Estimates for ideal, clean interfaces

[ML-r2SCAN+rVV10] hexagonal hafnium(10-10) on an orthorhombic yttrium orthoaluminate (100) substrate (remark: this method failed a lab check: work of separation): work per unit area to separate the interface into two free surfaces = 2.52 J m-2
[ML-r2SCAN+rVV10] CrB-type nickel monoboride (111) on a trigonal hafnium disulfide (0001) substrate (remark: this method failed a lab check: work of separation): work per unit area to separate the interface into two free surfaces = 0.44 J m-2
[ML-r2SCAN+rVV10] rhombohedral PdCoO2(0001) on a rhombohedral calcium hexafluoroplatinate (01-12) substrate (remark: this method failed a lab check: work of separation): work per unit area to separate the interface into two free surfaces = 1.42 J m-2
[ML-r2SCAN+rVV10] CrB-type tantalum monoboride (010) on a cubic beryllium selenide (100) substrate (remark: this method failed a lab check: work of separation): work per unit area to separate the interface into two free surfaces = 2.58 J m-2
[ML-r2SCAN+rVV10] Pm-3m VTc(100) on Pmmm KAuO2(001) (remark: this method failed a lab check: work of separation): work per unit area to separate the interface into two free surfaces = 0.39 J m-2
[ML-r2SCAN+rVV10] A15 Nb3Te(110) on a cubic titanium cobalt antimonide (110) substrate (remark: this method failed a lab check: work of separation): work per unit area to separate the interface into two free surfaces = 3.59 J m-2
[ML-r2SCAN+rVV10] strontium(111)/potassium chloride (110) (rock salt structure) (remark: this method failed a lab check: a work of adhesion's change between two substrates): reversible work per unit area to separate the interface into two free surfaces = 0.37 J m-2
[ML-r2SCAN+rVV10] W(110) on Ga-ended Ti2GaC(0001) (211 MAX structure) (remark: this method has passed no lab check, and failed one on pairs that react): reversible work per unit area to separate the interface into two free surfaces = 4.51 J m-2
[ML-r2SCAN+rVV10] rhombohedral CaSnF6(01-12) on a cubic rubidium selenide (110) substrate: work per unit area to separate the interface into two free surfaces = 0.5 J m-2
[ML-r2SCAN+rVV10] cubic SiC2N4(100) on a cubic beryllium sulfide (100) substrate: work per unit area to separate the interface into two free surfaces = 1.9 J m-2
[ML-r2SCAN+rVV10] cubic scandium monoselenide (100) on a cubic lutetium monosulfide (100) substrate: work per unit area to separate the interface into two free surfaces = 1.32 J m-2
[ML-r2SCAN+rVV10] cubic iron(110) on a tetragonal zirconium dihydride (112) substrate: work per unit area to separate the interface into two free surfaces = 2.87 J m-2
[ML-r2SCAN+rVV10] CrB-type tantalum monoboride (111) on a cubic actinium dihydride (111) substrate: work per unit area to separate the interface into two free surfaces = 2.27 J m-2
[ML-r2SCAN+rVV10] orthorhombic Ru5Si3(100) on a rhombohedral Y6WO12(11-20) substrate (remark: this method failed a lab check: work of separation): work per unit area to separate the interface into two free surfaces = 1.81 J m-2
[ML-r2SCAN+rVV10] rhombohedral nickel carbide (01-12) on a tetragonal zinc cyanamide (110) substrate (remark: this method failed a lab check: work of separation): work per unit area to separate the interface into two free surfaces = 1.36 J m-2
[ML-r2SCAN+rVV10] orthorhombic disilicon dinitride oxide (110) on a monoclinic indium tantalate (010) substrate: work per unit area to separate the interface into two free surfaces = 2.68 J m-2